Predictions of a model fitted to DFT for real and hypothetical materials (not simulated directly)

At the ML-r2SCAN level, Na3Sc3HfSe8 in R-3m shows a cohesive energy with SOC of 4.51 eV atom⁻¹.

According to ML-r2SCAN, triclinic Hf₂Zr₂GeIrPd in P-1 has a cohesive energy with SOC of 6.15 eV atom⁻¹.